Surrogate-model predictions

When As on N's site next to Li on Al's site in wurtzite AlN (space group P63mc) is calculated with ML-HSE06 (remark: shallow levels aren't counted), the position of the -1/-2 level above the VBM is 3.18 eV.
We ran ML-predicted HSE06 on one Ni atom in place of a host Al atom as a nearest neighbour of an extra Fe atom between lattice sites in θ-Al2O3 and found that its complex binding energy for total charge +3 is 0.65 eV.
We ran ML-predicted HSE06 on a nearest-neighbor pair of gallium replacing an oxygen atom and an Al_Zr substitution in monoclinic ZrO2 (space group P21/c) and found that its complex binding energy with E_F at mid-gap is 2.75 eV.
We ran ML-HSE06 on the nearest-neighbour pair of substitutional Se on the O site and the Lu-on-Mg substitution in rock-salt MgO (remark: shallow levels aren't counted) and found that its +3/+2 charge-state transition energy above the VBM is 0.33 eV.
We ran estimated HSE06 on titanium on the molybdenum site paired with interstitial potassium in 2H-MoS2 and found that its binding energy (positive if they attract) (between neutral defects) is 1.81 eV.
When the nearest-neighbour configuration of substitutional Ga on the As site and a single Co interstitial in cubic GaAs is calculated with ML-HSE06 (remark: shallow levels aren't counted), the +1/0 level, VBM-referenced is 0.25 eV.
We ran ML-estimated HSE06 on a complex of substitutional B on the C sublattice and Y at a C site in 4H-SiC (space group P63mc) (remark: shallow levels aren't counted) and found that its (0/-1) level measured from the valence band maximum is 1.89 eV.
When the Al_Si-Pd_Si complex in diamond cubic Si (space group Fd-3m) is calculated with surrogate HSE06, the equilibrium binding energy at mid-gap is 0.7 eV.
When Be substituting for Hf and a single In atom replacing Hf side by side in polar orthorhombic HfO2 is calculated with ML-HSE06 (remark: shallow levels aren't counted), the -1/-3 thermodynamic level (from VBM) is 1.8 eV.
We ran ML-HSE06 on the O vacancy beside Sr on the Be site in wurtzite BeO (space group P63mc) and found that its pair binding energy (Sr_Be(0) + v_O(+2) → Sr_Be–v_O(+2)) is 3.35 eV.
We ran ML-predicted HSE06 on the nearest-neighbour configuration of Ga at a site normally held by Se and substitutional As on the Se site in sphalerite ZnSe and found that its association energy for As_Se(-1) + Ga_Se(0) → As_Se–Ga_Se(-1) is 0.37 eV.
When the Li interstitial directly beside a single N interstitial in wurtzite GaN (space group P63mc) is calculated with estimated HSE06, the fixed-charge binding energy (q = +2) is -0.36 eV.
When C atom at an interstitial site carrying total charge +2 in hexagonal La2O3 is calculated with estimated HSE06, the migration barrier is 1.49 eV.
When a complex of substitutional Cu on the La sublattice and Li on the La site in rhombohedral LaAlO3 is calculated with ML-HSE06 (remark: shallow levels aren't counted), the (-2/-3) level measured from the valence band maximum is 1.35 eV.
When the nearest-neighbour pair of the In_Si substitutional defect and substitutional Ag on the Si site in SiGe, ordered as zinc blende (the real alloy is random) is calculated with surrogate HSE06, the reaction energy gain for Ag_Si(+1) + In_Si(-1) → Ag_Si–In_Si(0) is 0.26 eV.
When Ga on W's site next to Li on W's site in 2H-WSe2 (space group P63/mmc) is calculated with estimated HSE06, the energy lowering upon pairing, Ga_W(0) + Li_W(0) → Ga_W–Li_W(0) is 1.26 eV.
We ran surrogate HSE06 on Sn on Si's site next to Zn on Si's site in β-Si3N4 (remark: shallow levels aren't counted) and found that its transition level above valence band (0/-1) is 0.78 eV.
When Zn_Cu–V_Cu pair in fcc Cu is calculated with surrogate r2SCAN, the migration barrier is 0.82 eV.
We ran ML-predicted HSE06 on Sb on Ge's site next to Zn on Ge's site in tetragonal GeO2 and found that its charge-conserving binding energy for Sb_Ge(+1) + Zn_Ge(-2) → Sb_Ge–Zn_Ge(-1) is 0.95 eV.
When carbon replacing a titanium atom next to a F_i interstitial in anatase TiO2 is calculated with ML-predicted HSE06 (remark: shallow levels aren't counted), the (+2/+1) level measured from the valence band maximum is 0.69 eV.
When a complex of an extra, interstitial nitrogen atom and a Na_i interstitial in α-quartz SiO2 is calculated with surrogate HSE06, the association energy for N_i(-1) + Na_i(-1) → N_i–Na_i(-2) is 0.19 eV.
We ran ML-predicted HSE06 on Nb in place of one Zn atom paired with an extra, interstitial O atom in InGaZnO4 (space group P2/m) (an ordered alloy) (remark: shallow levels aren't counted) and found that its distance of the +3/+1 level below the conduction band is 1.56 eV.
We ran ML-estimated HSE06 on Ta at a site normally held by Zn as a nearest neighbour of the Mn_i defect in wurtzite ZnO (space group P63mc) and found that its binding energy (positive if they attract) (Ta_Zn(+2) + Mn_i(0) → Ta_Zn–Mn_i(+2)) is 0.55 eV.
We ran ML-estimated HSE06 on interstitial Cu next to interstitial H in bixbyite In2O3 (remark: shallow levels aren't counted) and found that its transition level above valence band (+3/+2) is 1.03 eV.
When tin in place of one strontium atom next to a F_i interstitial in tetragonal SrTiO3 is calculated with ML-HSE06, the binding energy of the complex formed via Sn_Sr(0) + F_i(-1) → Sn_Sr–F_i(-1) is 0.24 eV.
We ran ML-estimated r2SCAN on As_i, q = +5 in SnO (space group P4/nmm) (tetragonal) and found that its long-range migration barrier is 1.33 eV.
We ran ML-estimated HSE06 on Ti occupying one B site next to the N_B substitutional defect in h-BN (space group P63/mmc) and found that its binding energy for all-neutral constituents is 1.22 eV.
When O on N's site next to Se on N's site in orthorhombic Si2N2O is calculated with ML-HSE06 (remark: shallow levels aren't counted), the charge transition level (+2/0) below the conduction band minimum is 3.11 eV.